Surrogate-model predictions for known or invented materials (not simulated directly):

* W2Pd5 [C2/m]: ML-PBEsol ρ(300 K) 29.3 μΩ cm